Surrogate-model predictions

We ran ML-r2SCAN+rVV10 on P63/mmc Ti2AlN(0001) on P4/mbm V3B2(110) and found that its work of separation is 5.6 J/m².
We ran ML-r2SCAN+rVV10 on cubic ZnS(110)/Bi$_{2}$SiO$_{5}$(100) and found that its work of separation is 0.7 J/m².
When CaGeN$_{2}$(101)/MgH$_{2}$(101) is calculated with ML-r2SCAN+rVV10, the work of separation is 1.7 J/m².
When P63/mmc CuScO2(11-22) on Fm-3m CaS(100) is calculated with ML-r2SCAN+rVV10, the work of separation is 1.7 J/m².
We ran ML-r2SCAN+rVV10 on SnO$_{2}$(110)/PbTe(111) and found that its work of separation is 0.6 J/m².
When Ta(100)/YNi$_{2}$(110) is calculated with ML-r2SCAN+rVV10, the work of separation is 4.2 J/m².
We ran ML-r2SCAN+rVV10 on HfB$_{2}$(10$\bar{1}$1)/monoclinic Ga$_{2}$O$_{3}$(100) (remark: this method failed a lab check: work of separation) and found that its work of separation is 1.2 J/m².
We ran ML-r2SCAN+rVV10 on Ti(0001)/CdP$_{2}$(010) (remark: this method failed a lab check: work of separation) and found that its work of separation is 2.8 J/m².
When ZrSi$_{2}$(010)/Nb$_{3}$Si(100) is calculated with ML-r2SCAN+rVV10, the work of separation is 4 J/m².
When MoN(10$\bar{1}$0)/NbRh$_{3}$(110) is calculated with ML-r2SCAN+rVV10, the work of separation is 4.4 J/m².
We ran ML-r2SCAN+rVV10 on CdZnTe$_{2}$(001) [zincblende (100)]/SnF$_{3}$(100) and found that its work of separation is 0.5 J/m².
When Mg(0001) deposited on B-terminated TiB$_{2}$(0001) is calculated with ML-r2SCAN+rVV10 (remark: this method has passed no lab check, and failed one on pairs that react), the work of separation is 3.7 J/m².
We ran ML-r2SCAN+rVV10 on CoAl(110)/Zn$_{3}$Mo$_{2}$O$_{9}$(001) (remark: this method failed a lab check: work of separation) and found that its work of separation is 1.3 J/m².
When CoGa(110)/SrBi$_{2}$O$_{4}$(100) is calculated with ML-r2SCAN+rVV10 (remark: this method failed a lab check: work of separation), the work of separation is 0.4 J/m².
When KBiS$_{2}$(10$\bar{1}$4)/As$_{2}$Se$_{3}$(010) is calculated with ML-r2SCAN+rVV10, the work of separation is 0.4 J/m².
We ran ML-r2SCAN+rVV10 on Im-3m Ta(110) on Fddd TiSi2(111) and found that its work of separation is 3.9 J/m².
We ran ML-r2SCAN+rVV10 on NbPd$_{3}$(001)/TiN(100) and found that its work of separation is 2.4 J/m².
When I-43d Y2C3(100) on P-3m1 SrZn2P2(10-11) is calculated with ML-r2SCAN+rVV10 (remark: this method failed a lab check: work of separation), the work of separation is 1.4 J/m².
We ran ML-r2SCAN+rVV10 on Pm-3m MgAu(111) on P-3m1 TiSe2(0001) and found that its work of separation is 1.1 J/m².
When Pm-3m PrHg(110) on Fm-3m Ag(100) is calculated with ML-r2SCAN+rVV10, the work of separation is 1.9 J/m².
We ran ML-r2SCAN+rVV10 on Rb$_{2}$PbCl$_{6}$(111)/CaCd$_{2}$Sb$_{2}$(0001) and found that its work of separation is 0.7 J/m².
When SrO(100)/Te(10$\bar{1}$0) is calculated with ML-r2SCAN+rVV10, the work of separation is 0.4 J/m².
We ran ML-r2SCAN+rVV10 on BaAgSb(0001)/BaMg$_{2}$Bi$_{2}$(0001) and found that its work of separation is 1 J/m².
When TiH$_{2}$(101)/BaPd(111) is calculated with ML-r2SCAN+rVV10, the work of separation is 1.3 J/m².